Estimates, from a fitted model

For each compound: ML-estimated κ_L [W/(m K)]; ML-estimated volume per atom V₀ [Å³]; ML-estimated Young modulus [GPa]; ML-estimated bulk modulus [GPa]
ZrZnSb: 4.44, 20.4, 142, 90
Bi6NiRu: 0.96, 26.4, 48.9, 55
Mg(CdSb)2: 0.74, 26.9, 42.7, 42.8
Se6SmTl9: 0.457, 29.4, 32.8, 27.6
AlGaSn: 3.98, 21.9, 66, 58
Sb2SiZn: 11.3, 27.0, 83, 59
GeSe4SrZn: 1.03, 26.8, 49.1, 35.4
R-3 Rh9Te11Tl2: 2.07, 21.9, 93, 89
F-43m GeLuPd: 3.25, 18.40, 142, 125
CoGeNb: 13.8, 14.12, 278, 204
B2Sb6Sr5: 1.14, 31.3, 48.9, 36.2
Yb0.94Fe4P0.05Sb12.02: 1.23, 22.1, 129, 90
NbPdSi6: 8.3, 15.14, 210, 147
TiSbRh: 15.1, 18.61, 155, 139
Ba0.96Sr0.04Te2P4: 1.19, 27.1, 41.0, 28.3
MnScTa: 11.0, 17.57, 133, 130